Approximate values from a learned model for possibly hypothetical materials

Crystal	Symmetry	System	Method	Remark	Result
β-Al0.75In0.5Ga0.75O3/β-Al0.25In0.25Ga1.5O3, strained to β-AlGaO3 (010)	-	-	an ML model of a dielectric-dependent hybrid with spin–orbit coupling	this method failed a lab check	electron barrier from the first layer into the second 0.09 eV
MgS0.875Se0.125/Al0.75Ga0.25As on Ge(110)	-	-	ML-HSE06 with spin–orbit coupling	this method failed a lab check	electron barrier from the first layer into the second -0.08 eV
Fe8Co5SiGe2	P4/nmm	(112) surface	ML-r²SCAN	-	surface energy 2.21 J/m²
K2WBr4Cl2	C2/m, monoclinic	-	ML-r2SCAN+U+rVV10	-	hole mass 3.3 m_e
In2Ni7	C2/m, monoclinic	(13-1)-oriented surface	ML-r²SCAN	-	surface energy 1.62 J/m²
Cmcm BaPdS2(110) on Fm-3m NaCl(100)	-	-	ML-r2SCAN+rVV10 with HSE06 band edges	-	valence offset (film less substrate) 3.31 eV
tetragonal Cr5B3(001) on top of monoclinic SrGa4O7(110), fit 3	-	-	ML-r2SCAN+rVV10 with HSE06 band edges	this method failed a lab check	electron barrier 0.31 eV
amorphous SiO2/HfO2 with a mixed-oxide dipole layer (75% Sm, 25% Dy)	-	-	ML-r²SCAN	a learned potential made the glass; this method failed a lab check; the HfO2 is largely crystalline	threshold shift -0.474 V
ordered AlAs0.75P0.25	I-42m, tetragonal	(100)-oriented surface	ML-r²SCAN	-	surface energy 0.99 J/m²
Si4H6FO6Tb	C2/m, monoclinic	-	ML-HSE	-	electronic permittivity 2.41
Sc3AsS3	I4_132, cubic	-	ML-r²SCAN	-	formation energy -2.01 eV per atom
Sc2Zn2CrRhO8	R-3m, rhombohedral	-	ML-r2SCAN+U and HSE06	-	electronic permittivity 4.53
Tm5Ti5Ge3Pt3	Cmcm, orthorhombic	(113)-oriented surface	ML-r²SCAN	-	work function 3.73 eV
TbTi2Ga4	R-3, rhombohedral	-	ML-r²SCAN	-	bulk modulus 100 GPa
PtAu2F8	P2_1/c, monoclinic	-	ML-r²SCAN	-	formation energy -1.19 eV per atom
SrScPd2Al4	Amm2, orthorhombic	-	ML-r²SCAN	-	estimated band gap 0.00 eV
hexagonal BaAgSb(0001)/monoclinic Nb2O5(100) junction	-	-	ML-r2SCAN+rVV10	this method failed a lab check	work of separation 0.80 J/m²
monolayer HfSe2 on NiSi2(111)	-	-	ML-r2SCAN+rVV10	-	unrelaxed work of separation 0.58 J/m²
melt-quenched amorphous La23.2Al21.4O32.7N22.7	-	-	ML-r2SCAN with HSE06's shift	a learned potential made the glass; this method failed a lab check	estimated Tauc gap 3.44 eV
Hf4WBi2	I4/mcm	-	ML-r²SCAN	-	shear modulus 45.0 GPa
CsScF4	Ama2, orthorhombic	-	ML-r²SCAN	-	electron effective mass 3.9 electron masses
C28H34	P-1	-	ML-r2SCAN+rVV10	-	estimated band gap 3.15 eV
V2C on BP(110)	-	-	ML-r²SCAN	-	interface energy 1.99 J/m²
BaYCuS3	Cmcm, orthorhombic	K on the Ba site	ML-HSE	further charges may be stable	transition level above valence band (0/-1) 0.04 eV